Learned estimates of DFT results for possibly hypothetical materials:

amorphous Fe₈₁Nb₈Si₅B₆ (at.%) by ML-DFT (r2SCAN) (remark: a learned potential made the glass) -> mass density (ρ) 7.53 g/cc
amorphous Ca₇₆Ti₁₈Y₆ (at.%) by ML-DFT (r2SCAN) (remark: a learned potential made the glass) -> mass density (ρ) 2.05 g/cc